Surrogate-model predictions

Crystal & Space group & System & Functional & Result \\
\hline
m-HfO2 & - & Y substituting for Hf paired with interstitial Li & ML-estimated HSE06 & complex binding energy for total charge -2 -0.02 eV \\
4H-SiC & P63mc & Ni_C substitutional defect adjacent to an extra Co atom between lattice sites & ML-HSE06 & binding energy, neutral complex from neutral partners 2.1 eV \\
Si & Fd-3m & interstitial N atoms in charge state 0, diamond-cubic & estimated r2SCAN & energy barrier for diffusion (excluding formation) 0.86 eV \\